Within ML-r2SCAN meta-GGA, V$_{3}$Ir deposited on H-terminated diamond(001) is found to have an interface energy of 3.26 J/m².

Within ML-r2SCAN meta-GGA, NbNi$_{3}$ deposited on AlGaN$_{2}$(000$\bar{1}$) is found to have an interface energy of 2.04 J/m².